Estimates, from a fitted model

Each compound, then its ML-estimated formation enthalpy [eV/atom]
NbN₂ -0.73
GdSi₁₃ [No. 226] -0.08
CsEuO₂ -2.72
KCs2LaCl6 -2.47
Li₃Mg₉Ga₃N₁₀ -0.90
SmBr2 -2.08
Li₈SiS₆ [No. 216] -1.42
Te3Pb2Se2 -0.25
AuS₂ -0.02
BaFCl₀.₅₂Br₀.₄₈ -3.56
K2ZrI6 -1.37
Ti₂GaNi -0.47
Cu3Zn2SbO6 -1.28
Nb₅W -0.02
Cr₂PbO₄ -2.00
PtSO₄ -1.08
Na8Co7MoO14 -1.68
PdFeSbO6 [P42nm] -1.25
LaFeS₃ -1.56
Hg₂C 0.75
BiCS₃F -0.54
TmP5 -0.62
V₂FeNi -0.17
TaS -0.92
Y6S4O5 -3.48
As₀.₂P₀.₈ -0.04
NbH₅ 0.05
CaN3 -0.26
Li₃Ga₂CoO₆ -2.08
SbSeCl -0.56
Co₃P₂ -0.54
InCrNi₂ -0.11